These calculated values have been blurred a little, so none is exact

| Formula | Case | Functional | Result |
|---|---|---|---|
| bulk 2H-MoS2 | one F atom in place of a host S atom as a nearest neighbour of the Cl-on-S substitution | approximate HSE06 | energy lowering upon pairing, Cl_S(0) + F_S(-1) → Cl_S–F_S(-1) 0.41 eV |
| rock-salt MgO | nearest-neighbor pair of a vacant O site and F at an O site | approximate HSE06 | fixed-charge binding energy (q = +2) 0.12 eV |
| diamond (C) | O_C-C_i complex | approximate HSE06 | binding energy (positive if they attract) (O_C(0) + C_i(0) → O_C–C_i(0)) 8.99 eV |
| rutile GeO2 | Ga on Ge's site next to N on O's site | approximate HSE06 | E_B (neutral) 0.45 eV |